ML estimates for possibly hypothetical materials:

[ML-HSE06+SOC] Al0.5625Ga0.4375As0.375Sb0.625–In0.4375Al0.5625As0.75P0.25 heterointerface grown on InAs(001) (remark: this method failed a lab check): CBO (second layer − the first layer) = -0.34 eV
[ML-DFT-r2SCAN] amorphous Nb65Al26Ti9 (remark: a learned potential made the glass): volumetric mass density = 6.72 g/cm^3
[ML-r2SCAN on a learned potential's paths] PtS2 (space group Pa-3), S vacancy migration, path: the easiest: diffusion energy barrier = 2.08 eV
[ML-DFT-r2SCAN] BaInNbO5 (space group C2/c), (40-1) surface, from the bulk band edges: E_vac − E_VBM = 6.35 eV
[ML-r2SCAN with HSE06 band edges] Mg5Se4S (space group Immm), N on Se's site (remark: further charges may be stable): acceptor ionization energy (-/0) = 0.19 eV
[ML-DFT-r2SCAN] Ba3Nd4O9 (space group R32): mh* = 3.3 m_0
[an ML model of the study of adsorption in HSE06 (starting from r2SCAN's structures)] AlMoO2 (100) (space group P2/c): energy of sulfur adsorption with the Heyd–Scuseria–Ernzerhof (HSE06) functional = -0.70 eV
[ML-DFT-r2SCAN] Nb (space group Im-3m), dilute Cu solute: solution energy relative to the elemental solute = 0.46 eV